Every entry in this file is a machine-learned estimate of what the listed functional would return, not a calculated or measured result. Some random noise has been added.

In ML-estimated r2SCAN+rVV10, the relaxed work of adhesion associated with the Pd(111)-on-delafossite-type PtCoO2(11-20) interface carrying 9.5e14 F atoms per square centimetre (remark: this method has passed no lab check, and failed one on pairs that react) is 2.23 J/m2.
Method: ML-estimated r2SCAN; property: relaxed film-substrate work of separation; structure: an interface holding 8.8 atoms of H per square nanometre between In(101) and tetragonal zirconia-type ZrO2(101) (remark: not checked against measurements); value: 0.07 J/m².
Note on delafossite-type PdCoO2(01-12) coated with Sn(100), with Si at a coverage of 1 ML at the boundary (remark: this method has passed no lab check, and failed one on pairs that react): work of separation after relaxation with ML-estimated r2SCAN+rVV10 is 1.2 J/m².
For Co(0001) on Al-ended Ti2AlC(0001) (211 MAX structure) with 0.38 ML of S trapped beneath the film (remark: this method has passed no lab check, and failed one on pairs that react), we find the ML-estimated r2SCAN+rVV10 film-substrate work of separation (including relaxation, with the impurity remaining on the surface where it is more stable) to be 1.1 J/m².
The value we adopt for the ML-estimated r2SCAN+rVV10 relaxed film-substrate work of separation of W(110) deposited over 0.11 ML of P on Hf-ended orthorhombic perovskite-type SrHfO3(101) (remark: this method failed a lab check: a work of adhesion's change between two substrates) is 1.69 J/m2.
